Learned estimates of DFT results for possibly hypothetical materials.

formula & space group & theory & result \\
\hline
Sc$_2$Po$_3$ & Fddd, #70 & ML-r²SCAN & orientation-averaged linear expansion coefficient α(300 K) 14.3 ppm/°C \\
Ni2Mo7PdW5 & Cmcm & ML-r2SCAN, quasi-harmonic to first order & α$_V$/3 at 300 K (r2SCAN) 6.3 ppm/°C \\